Estimated by a model fitted to DFT

Calculations on P2_1/m ZrTe3(001) on a Fm-3m PbS(100) substrate with ML-r2SCAN+rVV10 (remark: this method failed a lab check: work of separation) yield a work of separation W_sep of 0.34 J/m2. Calculations on P6_322 Ni3N(0001) on a Fdd2 PtF4(010) substrate with ML-r2SCAN+rVV10 (remark: this method failed a lab check: work of separation) yield a work of separation W_sep of 3.08 J/m2.